Formula & Space group & Functional & ρ(300 K) [μΩ cm] \\
\hline
Zr2MoPt & Pmmm & ML-r2SCAN & 19.3 \\
NbBe3 & R-3m & ML-PBEsol with spin–orbit coupling & 21.2 \\
La2Pd3AgGe4 & P-4m2 & ML-r2SCAN & 26.8 \\
Ba3HfZrCu4Ni & C2/m & ML-r2SCAN & 76 \\